| Crystal | Space group | Method | Remark | Predicted bandgap energy [eV] |
|---|---|---|---|---|
| tetragonal ScIn₇ | #123 | ML-r²SCAN | - | 0.0 |
| triclinic BaMg₂CoAs₂O₉ | #1 | ML-r²SCAN | - | 2.0 |
| hexagonal W₂Fe₃Ge | #194 | ML-r2SCAN+rVV10 | - | 0.0 |
| tetragonal Ba₂Ca₇Sn₇As₈ | #132 | ML-r2SCAN+rVV10 | - | 0.0 |
| monoclinic Sr₅Al₄ | #12 | ML-r²SCAN | - | 0.0 |
| orthorhombic Sc₂AlP | #25 | ML-r²SCAN | - | 0.0 |
| trigonal AgMgInCl₆ | #150 | ML-r²SCAN | - | 2.6 |
| monoclinic Sr₅Al₄In₆Sn₂Ge₂As₁₄ | #8 | ML-r2SCAN+rVV10 | - | 0.4 |
| orthorhombic BaLi₂ZrS₄ | #23 | ML-r2SCAN+rVV10 | - | 2.3 |
| tetragonal Sr₂Pd₄Zn₃Ga | #115 | ML-r²SCAN | - | 0.0 |
| cubic K₂AgInF₆ | #225 | ML-r²SCAN | - | 2.2 |
| orthorhombic CoBi₂O₄ | #31 | ML-r2SCAN+U | - | 1.7 |
| monoclinic Ca₂Al₃Sn | #8 | ML-r²SCAN | - | 0.0 |
| monoclinic Ba₂SmCaN₃ | #7 | ML-r²SCAN | 4f levels left out | 1.1 |
| trigonal TiPd₂ | #164 | ML-r²SCAN | - | 0.0 |
| Ba3SrSc2Ta2O12 | Pn-3m | ML-r²SCAN | - | 3.6 |